BaCaPdTiO6 [P-1], neutral V(O), oxygen-rich environment | ML-r²SCAN | ΔE_f: 1.75 eV
Sr10As2Se7 [P21/c] | ML-r2SCAN+D4 | isotopically pure average lattice thermal conductivity at 300 K (r2SCAN, BTE): 2.26 W m⁻¹ K⁻¹
GdBiCo2O6 [Pm] | ML-r²SCAN | E_form: -1.84 eV/atom
NbO(AsO4) [P-4m2] | ML-r²SCAN | ε_s: 14.1
amorphous B83Mg17 oxide | ML-r²SCAN (remark: a learned potential made the glass) | static dielectric constant: 4.60
Ra2TaMoO6 [Fm-3m], (111) slab, from the bulk band edges | ML-r2SCAN+U | ionization energy: 3.23 eV
Sr6Mg6Si7PdRh17 [Fm-3m] | ML-HSE | predicted bandgap: 0.00 eV
Ca6Si2N [Fm-3m] | ML-r2SCAN+D4 | predicted bandgap: 0.00 eV
PbCu2BeTe3S [Cm] | ML-r2SCAN+rVV10 | shear modulus: 22.6 GPa
P4Pt3Au [C2/m] | ML-r²SCAN | E_form: -0.44 eV/atom
interface between CuAu(101) and B-type pentoxide-structured Nb2O5(111) | ML-r2SCAN+rVV10 (remark: this method failed a lab check) | separation work: 0.73 J m⁻²
Mg2ZrS4 [Pnma] | ML-r²SCAN | effective mass of a hole (m*_h): 1.06 m0